Rough figures, taken from calculations and perturbed at random

Within approximate HSE06, Lu substituting for Hf adjacent to Si substituting for Hf in monoclinic HfO2 is found to have a binding energy (positive if they attract) (Lu_Hf(-1) + Si_Hf(+1) → Lu_Hf–Si_Hf(0)) of 1.15 eV.
Within approximate HSE06, Zn substituting for In adjacent to an In monovacancy in bixbyite In2O3 [Ia-3] (remark: Zn_In–v_In(-4) may not be converged) is found to have a binding energy (positive if they attract) (Zn_In(-1) + v_In(-3) → Zn_In–v_In(-4)) of -0.95 eV.
Within approximate HSE06, Be on B's site next to C on As's site in cubic BAs [F-43m] is found to have a binding energy (positive if they attract) (Fermi level at the conduction band's bottom) of 0.13 eV.
Within approximate HSE06, In on a lattice site adjacent to Sn on a lattice site in Ge is found to have a binding energy (positive if they attract) (In_Ge(-1) + Sn_Ge(0) → In_Ge–Sn_Ge(-1)) of 0.18 eV.
Nb on Sn's site next to Zn on Sn's site in rutile SnO2 [P42/mnm] was studied in approximate HSE06, where its binding energy (positive if they attract) (Nb_Sn(+1) + Zn_Sn(0) → Nb_Sn–Zn_Sn(+1)) equals 0.72 eV.
F substituting for O adjacent to H at an interstitial site in rhombohedral perovskite LaAlO3 was studied in approximate HSE06, where its binding energy (positive if they attract) (between neutral defects) equals 2.68 eV.
C substituting for O adjacent to Sr substituting for Zr in monoclinic ZrO2 was studied in approximate HSE06, where its binding energy (positive if they attract) (C_O(-2) + Sr_Zr(-2) → C_O–Sr_Zr(-4)) equals -1.35 eV.
Within approximate HSE06, Cl on S's site next to interstitial H in zinc-blende ZnS [F-43m] is found to have a binding energy (positive if they attract) (Fermi level at the conduction band's bottom) of 0.73 eV.
Within approximate HSE06, Al on a lattice site adjacent to Cr at an interstitial site in Si is found to have a binding energy (positive if they attract) (Fermi level at mid-gap) of 1.14 eV.
Within approximate HSE06, Cd substituting for Ga adjacent to Mn substituting for Ga in GaN is found to have a binding energy (positive if they attract) (Fermi level at mid-gap) of 0.69 eV.
Within approximate HSE06, F substituting for O adjacent to N substituting for O in theta-Al2O3 [C2/m] is found to have a binding energy (positive if they attract) (F_O(+1) + N_O(-1) → F_O–N_O(0)) of 0.88 eV.
B substituting for Si adjacent to vanadium substituting for Si in 4H-SiC was studied in approximate HSE06, where its binding energy (positive if they attract) (B_Si(-1) + vanadium_Si(-1) → B_Si–vanadium_Si(-2)) equals -0.67 eV.
Within approximate HSE06, Mg substituting for Ga adjacent to S substituting for As in GaAs is found to have a binding energy (positive if they attract) (Fermi level at mid-gap) of 0.81 eV.
C substituting for N adjacent to P substituting for Si in beta-Si3N4 [P6_3/m] was studied in approximate HSE06, where its binding energy (positive if they attract) (C_N(-1) + P_Si(-1) → C_N–P_Si(-2)) equals -0.02 eV.
Sc substituting for Hf adjacent to Ta substituting for Hf in HfZrO4 [Pc] (an ordered alloy) was studied in approximate HSE06 (remark: some electrons of Sc_Hf–Ta_Hf(-4) may be the host's own; some electrons of Ta_Hf(-3) may be the host's own), where its binding energy (positive if they attract) (Sc_Hf(-1) + Ta_Hf(-3) → Sc_Hf–Ta_Hf(-4)) equals -0.01 eV.
Within approximate HSE06, Sb substituting for Ge adjacent to a Ge monovacancy in rutile GeO2 [P4_2/mnm] (remark: the host may rearrange around Sb_Ge–v_Ge(+1); v_Ge(0) can rearrange into a lower defect; the host may rearrange around v_Ge(0); v_Ge can rearrange into a lower defect) is found to have a binding energy (positive if they attract) (Sb_Ge(+1) + v_Ge(0) → Sb_Ge–v_Ge(+1)) of 0.63 eV.
N on O's site next to Zn on Ga's site in beta-Ga2O3 [C2/m] was studied in approximate HSE06, where its binding energy (positive if they attract) (Fermi level at the conduction band's bottom) equals -0.77 eV.
Within approximate HSE06, F on O's site next to a vacancy of O in wurtzite ZnO [P63mc] is found to have a binding energy (positive if they attract) (between neutral defects) of 0.03 eV.
An oxygen divacancy in MgO was studied in approximate HSE06, where its binding energy (positive if they attract) (v_O(0) + v_O(0) → v_O–v_O(0)) equals -0.11 eV.
Hf substituting for In adjacent to Sn substituting for Ga in InGaZnO4 [P2/m] (an ordered alloy) was studied in approximate HSE06 (remark: Hf_In–Sn_Ga(+2) can rearrange into a lower defect), where its binding energy (positive if they attract) (Hf_In(+1) + Sn_Ga(+1) → Hf_In–Sn_Ga(+2)) equals -0.01 eV.